* Li9O12Sb2V (Pnma): ML-r²SCAN (remark: without LO-TO splitting) highest-frequency Γ mode without LO–TO splitting 836 cm⁻¹